Estimates for ideal, clean interfaces

Crystal & Method & Remark & Result \\
\hline
Fm-3m Cu(100) on Pna21 MgSiN2(010) & ML-estimated r2SCAN+rVV10 & this method failed a lab check: work of separation & work of interfacial separation 1.67 J/m^2 \\
CoPt(100)/RuSe$_{2}$(100) & ML-estimated r2SCAN+rVV10 & this method failed a lab check: work of separation & work of interfacial separation 2.21 J/m^2 \\
Fm-3m SrCl2(110) on Pmc21 ScAlN2(110) [wurtzite (10-10)] & ML-estimated r2SCAN+rVV10 & - & work of interfacial separation 1.48 J/m^2 \\
P21/m HfSe3(001) on Ibam SiS2(010) & ML-estimated r2SCAN+rVV10 & - & work of interfacial separation 0.21 J/m^2 \\
NaAlF$_{4}$(010)/BiOF(001) & ML-estimated r2SCAN+rVV10 & - & work of interfacial separation 0.39 J/m^2 \\
YNi$_{2}$(111)/Ti$_{3}$Ge(110) & ML-estimated r2SCAN+rVV10 & - & work of interfacial separation 2.92 J/m^2 \\
Cmcm Pd3Te2(010) on R-3m NaInS2(10-14) & ML-estimated r2SCAN+rVV10 & this method failed a lab check: work of separation & work of interfacial separation 0.96 J/m^2 \\
Cr(100)/TaP(001) & ML-estimated r2SCAN+rVV10 & - & work of interfacial separation 3.81 J/m^2 \\
Ti(0001) on Ti-ended Ti2AlN(0001) (211 MAX structure) & ML-estimated r2SCAN+rVV10 & this method has passed no lab check, and failed one on pairs that react & work of separation (WoS) 4.62 J/m^2 \\
RuO$_{2}$(100)/ZnGeAs$_{2}$(110) & ML-estimated r2SCAN+rVV10 & this method failed a lab check: work of separation & work of interfacial separation 1.42 J/m^2 \\
Cu3Au(111) on Na2O(111) (antifluorite structure) & ML-estimated r2SCAN+rVV10 & this method failed a lab check: a work of adhesion's change between two substrates & work of separation (WoS) 0.61 J/m^2 \\
Fm-3m YN(100) on I-42d AgGaTe2(110) & ML-estimated r2SCAN+rVV10 & - & work of interfacial separation 0.63 J/m^2 \\